Machine-learning estimates, not calculations

formula & theory & remark & interface separation energy [J/m²] \\
\hline
KI(100) (Fm-3m) covered by YZn(110) (Pm-3m) & ML-r2SCAN+rVV10 & this method failed a lab check: work of separation & 0.4 \\